Predictions of a model fitted to DFT for real and hypothetical materials

[ML-r2SCAN+rVV10 with HSE06 band edges] RbHCl₂ (011̄2) (R3̄m) covered by rhombohedral barium hexafluorotitanate (101̄0): VBO (film − the substrate) = -2.74 eV